Estimated by a model fitted to DFT

The beryllium-chromium pair (Beᵢ–Crᵢ) in rhombohedral LaAlO₃ (R-3c) was studied in estimated HSE06, where its binding energy (positive if they attract) (Be_i(+2) + Cr_i(+4) → Be_i–Cr_i(+6)) equals -0.86 eV.